# Predictions of a model fitted to DFT for materials that may not exist (not simulated directly)

According to ML-DFT (r2SCAN), Li₂Ag₅Cd₅ (#63) has a phonon-limited resistivity at 300 K of 7 μΩ cm. According to ML-DFT (r2SCAN), ScP (#225) has a phonon-limited resistivity at 300 K of 17 μΩ cm. According to ML-PBEsol with spin–orbit coupling, MnSi₃Ir₈ (#221) has a phonon-limited resistivity at 300 K of 23 μΩ cm. At the ML-DFT (r2SCAN) level, PtZn₇ (#225) shows a phonon-limited resistivity at 300 K of 8 μΩ cm. According to ML-DFT (r2SCAN), Y₂Mn₈Nb₃C₃ (#12) has a phonon-limited resistivity at 300 K of 132 μΩ cm. At the ML-DFT-PBEsol level, TiMn₂Co₄Ge (#1) shows a phonon-limited resistivity at 300 K of 49 μΩ cm. At the ML-DFT (r2SCAN) level, SrCu₃P₂ (#12) shows a phonon-limited resistivity at 300 K of 39 μΩ cm. At the ML-DFT (r2SCAN) level, ordered Hf₀.₅Zr₀.₅Mo₂ (#216) shows a phonon-limited resistivity at 300 K of 12 μΩ cm.